Ti₂GaC(0001)/ilmenite-type CaSnO₃(0001) interface by ML-r2SCAN+rVV10 with HSE06 band edges (remark: this method failed a lab check) => electron barrier -0.20 eV